Compound	Symmetry	Theory	Shear modulus [GPa]
ScMoRh	P4/nmm	ML-r2SCAN meta-GGA	66